## NdIrSi3 in I4mm
ML-r2SCAN meta-GGA results
imaginary part of the interband dielectric function at 0.75 eV: 26.0

## H11C6NO3 in R3m
ML-r2SCAN meta-GGA results
highest polar LO phonon frequency: 3313 1/cm

## PtCu2Zn in Pmmn
ML-r2SCAN meta-GGA results
interband ε2 averaged over 800–2500 nm: 31.3

## Ti4V4Nb3 in C2/m
ML-r2SCAN meta-GGA results
transverse speed of sound: 2.54 km/s

## Pd2SrCuMn2F14 in C2/c
ML-r2SCAN+U shifted to the HSE06 gap results
optical birefringence (λ → ∞): 0.107

## CaSbO3 in P21/c
ML-r2SCAN meta-GGA results
amorphous limit of the lattice thermal conductivity: 1.33 W/(m·K)

## SrPdTe in P6_3/mmc
ML-r2SCAN meta-GGA results
ionic dielectric constant ε_ion: 7.9

## Hf2Sc10Zn3As16S4 in P1
ML-r2SCAN meta-GGA results
reflectance at a wavelength of 633 nm: 44.8 %